Surrogate-model predictions

NiAs-type RhTe(10-10) deposited on cubic Si(110) / ML-predicted r²SCAN+rVV10 (remark: this method failed a lab check: work of separation) / work of separation W_sep: 2.34 J/m^2
C49 ZrSi2(001) deposited on orthorhombic Ag3Sn(001) / ML-predicted r²SCAN+rVV10 / work of separation W_sep: 1.75 J/m^2
cubic LaRh2(110) deposited on tetragonal TiGa3(112) / ML-predicted r²SCAN+rVV10 / work of separation W_sep: 3.17 J/m^2
CaCu5-type YCo5(0001) deposited on rhombohedral MgPSe3(0001) / ML-predicted r²SCAN+rVV10 (remark: this method failed a lab check: work of separation) / work of separation W_sep: 1.79 J/m^2